Neural-network predictions for real and hypothetical materials:

[ML-DFT (r2SCAN)] Rh3Fe on amorphous HfO2 (remark: a learned potential made the glass; this method failed a lab check): effective work function = 4.59 eV
[ML-DFT (r2SCAN)] SrTl on amorphous HfSiO4 with 2 O/nm² between them (remark: a learned potential made the glass; this method failed a lab check): effective work function = 3.84 eV